Machine-learning estimates, not calculations

* orthorhombic Gd₃GaO₆(110)/orthorhombic RuSb₂(110) interface: surrogate r2SCAN+rVV10 work of separation 0.56 J/m²
* cubic Nb(111)/cubic AlAs(110) interface: surrogate r2SCAN+rVV10 (remark: this method failed a lab check: work of separation) work of separation 3.04 J/m²
* Pm-3n V3Sb(111) on P-3m1 La2O3(0001): surrogate r2SCAN+rVV10 (remark: this method failed a lab check: work of separation) work of separation 2.63 J/m²
* orthorhombic MoP₂(010)/orthorhombic Ag₃Sn(100) interface: surrogate r2SCAN+rVV10 work of separation 1.47 J/m²
* cubic Pb(100)/tetragonal NbAs(001) interface: surrogate r2SCAN+rVV10 work of separation 2.56 J/m²
* cubic Cu(100)/cubic HfN(100) interface: surrogate r2SCAN+rVV10 work of separation 2.45 J/m²
* I41/amd Mo2N(001) on P4/nmm LaCuOSe(100): surrogate r2SCAN+rVV10 (remark: this method failed a lab check: work of separation) work of separation 1.46 J/m²
* orthorhombic P(010)/orthorhombic AlInN₂(100) [wurtzite (11-20)] interface: surrogate r2SCAN+rVV10 work of separation 0.56 J/m²
* SiC(110) (F4̄3m)/orthorhombic BaPbO₃(121) interface: surrogate r2SCAN+rVV10 work of separation 2.56 J/m²
* cubic Pd(111)/tetragonal TaAs(001) interface: surrogate r2SCAN+rVV10 work of separation 5.42 J/m²
* cubic Nb₃Ge(100)/cubic Mo(100) interface: surrogate r2SCAN+rVV10 work of separation 5.08 J/m²
* I4/mmm In(110) on Fm-3m Ir(110): surrogate r2SCAN+rVV10 work of separation 3.74 J/m²
* cubic ScPt(111)/cubic InP(110) interface: surrogate r2SCAN+rVV10 (remark: this method failed a lab check: work of separation) work of separation 1.93 J/m²
* Y(0001) deposited on AlN(112̄0) (wurtzite type): surrogate r2SCAN+rVV10 (remark: this method failed its lab check) work of separation 2.38 J/m²
* cubic RuAl(111)/hexagonal V₂AlC(0001) interface: surrogate r2SCAN+rVV10 work of separation 5.34 J/m²
* hexagonal Ti₂AlN(0001)/hexagonal Tl(101̄1) interface: surrogate r2SCAN+rVV10 work of separation 2.44 J/m²
* cubic HfIr₃(111)/cubic ScNi₂(111) interface: surrogate r2SCAN+rVV10 work of separation 4.81 J/m²
* Ibam V6Si5(010) on P21/m Ir4Si5(001): surrogate r2SCAN+rVV10 work of separation 3.56 J/m²
* Ibam Ti6Ge5(010) on C2/m AlNbO4(110): surrogate r2SCAN+rVV10 (remark: this method failed a lab check: work of separation) work of separation 1.5 J/m²
* P-62m Pd2Si(10-10) on Cmcm TaB(010): surrogate r2SCAN+rVV10 work of separation 4.44 J/m²
* Fm-3m Cu(100) on P-43m Cu3NbS4(110): surrogate r2SCAN+rVV10 (remark: this method failed a lab check: work of separation) work of separation 1.27 J/m²
* F-43m InAs(110) on I-42d CuInSe2(101): surrogate r2SCAN+rVV10 work of separation 0.65 J/m²
* Ce(001) deposited on PdSi(011) (MnP type): surrogate r2SCAN+rVV10 (remark: this method has passed no lab check, and failed one on pairs that react) work of separation 3.14 J/m²
* cubic Ti₃AlN(110)/hexagonal InGaO₃(101̄0) interface: surrogate r2SCAN+rVV10 (remark: this method failed a lab check: work of separation) work of separation 3.29 J/m²
* orthorhombic FeAl₆(001)/cubic MgAu(100) interface: surrogate r2SCAN+rVV10 work of separation 2.55 J/m²
* Ga(010) deposited on Mg-terminated MgB₂(0001) (aluminium diboride type): surrogate r2SCAN+rVV10 (remark: this method has passed no lab check, and failed one on pairs that react) work of separation 2.09 J/m²
* tetragonal Ta₂B(001)/tetragonal Cu₂ZnGeSe₄(001) interface: surrogate r2SCAN+rVV10 (remark: this method failed a lab check: work of separation) work of separation 2.56 J/m²
* cubic Na(110)/cubic K₂Se(111) interface: surrogate r2SCAN+rVV10 (remark: this method failed a lab check: work of separation) work of separation 0.18 J/m²
* tetragonal PaAs₂(001)/orthorhombic Sr₃As₄(110) interface: surrogate r2SCAN+rVV10 (remark: this method failed a lab check: work of separation) work of separation 0.78 J/m²
* hexagonal C(0001)/tetragonal WSi₂(101) interface: surrogate r2SCAN+rVV10 work of separation 0.38 J/m²
* hexagonal YCu₅(0001)/cubic Ni(100) interface: surrogate r2SCAN+rVV10 work of separation 4.25 J/m²
* tetragonal PbTiO₃(210)/cubic BaZrO₃(100) interface: surrogate r2SCAN+rVV10 work of separation 1.79 J/m²